A fitted model's guesses.

ML-r2SCAN+rVV10 predicts that body-centered cubic Mo(110)/TiSi2(010) (Fddd) (remark: this method failed a lab check) has an ideal work of separation (W_sep) of 4.26 J/m².
ML-r2SCAN+rVV10 predicts that cubic LuMg(100)/γ-KNO3(11-20) (remark: this method failed a lab check) has an ideal work of separation (W_sep) of 5.56 J/m².
ML-r2SCAN+rVV10 gives scheelite-type CaZnF4(001)/monoclinic Nb2O5(111) (remark: this method failed a lab check) an ideal work of separation (W_sep) of 1.01 J/m².
ML-r2SCAN+rVV10 gives chalcopyrite AgInTe2(001)/tetragonal SnO2(100) (remark: this method failed a lab check) an ideal work of separation (W_sep) of 0.72 J/m².
ML-r2SCAN+rVV10 predicts that rhombohedral AgInO2(01-12)/antiferroelectric PbZrO3(001) (remark: this method failed a lab check) has an ideal work of separation (W_sep) of 1.50 J/m².
ML-r2SCAN+rVV10 gives hexagonal Tb(0001)/rhombohedral CdCN2(01-12) (remark: this method failed a lab check) an ideal work of separation (W_sep) of 2.51 J/m².
ML-r2SCAN+rVV10 gives hexagonal NbAu2(10-11)/orthorhombic ScAlN2(010) [wurtzite (10-10)] (remark: this method failed a lab check) an ideal work of separation (W_sep) of 2.45 J/m².
ML-r2SCAN+rVV10 gives I-42m Cu2CdSiTe4(001) on F-43m GaAs(110) (remark: this method failed a lab check) an ideal work of separation (W_sep) of 0.41 J/m².
ML-r2SCAN+rVV10 predicts that orthorhombic Ru4Si3(001)/body-centered cubic W(110), coincidence cell 3 (remark: this method failed a lab check) has an ideal work of separation (W_sep) of 5.05 J/m².
ML-r2SCAN+rVV10 gives face-centered cubic Ac(100)/rhombohedral Bi2Te3(0001) (remark: this method failed a lab check) an ideal work of separation (W_sep) of 1.75 J/m².
ML-r2SCAN+rVV10 gives P63/mmc Zr(10-10) on Fm-3m CsF(110) (remark: this method failed a lab check) an ideal work of separation (W_sep) of 0.95 J/m².
ML-r2SCAN+rVV10 predicts that trigonal SrZn2As2(10-11)/monoclinic Ba2TiO4(10-1) (remark: this method failed a lab check) has an ideal work of separation (W_sep) of 0.83 J/m².